Surrogate-model predictions

estimated r2SCAN+rVV10 predicts that LuMg(100) on an YNi2(100) substrate has an ideal work of separation of 3.32 J/m2.
estimated r2SCAN+rVV10 gives Pm-3m PrMg(100) on I4/mmm TiAl3(101) an ideal work of separation of 2.57 J/m2.
estimated r2SCAN+rVV10 gives Cr(100) on a Si(110) substrate (remark: this method failed a lab check: work of separation) an ideal work of separation of 3.14 J/m2.
estimated r2SCAN+rVV10 predicts that an AgMg(110)/YVO4(100) stack (remark: this method failed a lab check: a work of adhesion's change between two substrates) has an ideal work of separation of 0.74 J/m2.
estimated r2SCAN+rVV10 gives Os(0001) on MoSi-ended Mo3Si(001) (A15 structure) (remark: this method has passed no lab check, and failed one on pairs that react) an ideal work of separation of 4.93 J/m2.
estimated r2SCAN+rVV10 gives MgO(100) on a SrHBr(001) substrate an ideal work of separation of 0.27 J/m2.
estimated r2SCAN+rVV10 predicts that NbRh3(111) on a Dy(10-10) substrate has an ideal work of separation of 3.63 J/m2.
estimated r2SCAN+rVV10 predicts that β-Co(110) on a rhombohedral LaAlO3(11-20) substrate (remark: this method failed a lab check: work of separation) has an ideal work of separation of 1.34 J/m2.
estimated r2SCAN+rVV10 gives P4/nmm TaMoN(001) on R-3m Bi(0001) an ideal work of separation of 0.85 J/m2.
estimated r2SCAN+rVV10 predicts that hexagonal Co(0001) on an YZn(110) substrate has an ideal work of separation of 3.34 J/m2.
estimated r2SCAN+rVV10 predicts that Fm-3m PbS(110) on Fm-3m CaS(100) has an ideal work of separation of 0.55 J/m2.
estimated r2SCAN+rVV10 predicts that AcOBr(001) on a K2PtCl6(100) substrate has an ideal work of separation of 0.22 J/m2.
estimated r2SCAN+rVV10 gives Pt(001) on ReB2(10−10) (rhenium diboride structure) (remark: this method has passed no lab check, and failed one on pairs that react) an ideal work of separation of 5.26 J/m2.
estimated r2SCAN+rVV10 predicts that P63/mmc Ti(10-11) on Pm-3m TbZn(100) has an ideal work of separation of 3.3 J/m2.
estimated r2SCAN+rVV10 gives Zn2V2O7(110) on a Bi2O2Se(101) substrate an ideal work of separation of 0.44 J/m2.
estimated r2SCAN+rVV10 gives I4/mcm W2B(211) on Fm-3m Ca(100) an ideal work of separation of 2.73 J/m2.
estimated r2SCAN+rVV10 gives ScAl3(111) on a PtCoO2(0001) substrate an ideal work of separation of 6.77 J/m2.
estimated r2SCAN+rVV10 predicts that Fm-3m VN(100) on Fdd2 Sr3P4(100) (remark: this method failed a lab check: work of separation) has an ideal work of separation of 0.83 J/m2.
estimated r2SCAN+rVV10 gives TiSi2(021) [Cmcm] on a BaB2Se6(001) substrate (remark: this method failed a lab check: work of separation) an ideal work of separation of 0.51 J/m2.
estimated r2SCAN+rVV10 gives A15 W(100) on a TaO2(100) substrate an ideal work of separation of 2.69 J/m2.
estimated r2SCAN+rVV10 gives polar orthorhombic ZrO2(210) on a FeP2(001) substrate an ideal work of separation of 1.61 J/m2.
estimated r2SCAN+rVV10 predicts that WTe2(001) on a ScSi(111) substrate has an ideal work of separation of 0.67 J/m2.
estimated r2SCAN+rVV10 gives Ti2O(01-11) on an Ir2P(110) substrate an ideal work of separation of 4.18 J/m2.
estimated r2SCAN+rVV10 gives Pm-3m HoTl(110) on I-42d CuGaS2(103) (remark: this method failed a lab check: work of separation) an ideal work of separation of 2.02 J/m2.